# A fitted model's guesses

PbCu2O2 (C2/c); ML-r2SCAN; ρ 8.01 g/cm3
In<sub>7</sub>HfTaO<sub>8</sub> (F-43m); ML-r2SCAN; average acoustic velocity 1.89 km/s